# Values estimated by a neural network for materials that may not exist

AgAl2AsSe2 [I-4m2], Ag vacancy
functional: an ML model of the study of a defect (r²SCAN, against HSE06's band edges)
remark: further charges may be stable
mid-gap defect formation energy in the most favourable chemical-potential limit: 0.06 eV

TiIrCuGa [F-43m]
functional: ML-r2SCAN
enthalpy of formation: -0.56 eV per atom

SrScAl<sub>2</sub> [P6<sub>3</sub>mc, no. 186]
functional: ML-r2SCAN
bulk modulus B<sub>0</sub>: 49.1 GPa

shannonite (Pb<sub>2</sub>O(CO<sub>3</sub>))
functional: ML-r2SCAN
G-modulus: 14.8 GPa

P-3m1 Sb2Te(0001) on Fm-3m CaTe(100)
functional: ML-r²SCAN+rVV10 with HSE06 band edges
remark: this method failed a lab check
n-type barrier height: 1.52 eV

Cs<sub>3</sub>TlCe<sub>2</sub>Te<sub>6</sub> [I4/m, no. 87]
functional: ML-r2SCAN
mean κ<sub>lat</sub> at 300 K with no phonon–isotope scattering (r2SCAN phonon BTE): 0.57 W m-1 K-1

In<sub>6</sub>MnBi<sub>2</sub> [P-31m, no. 162]
functional: ML-r2SCAN
bulk modulus B<sub>0</sub>: 40.3 GPa

Sr4CaO5 [P3m1], (0001) surface
functional: ML-r2SCAN
valence band maximum below the vacuum level: 3.70 eV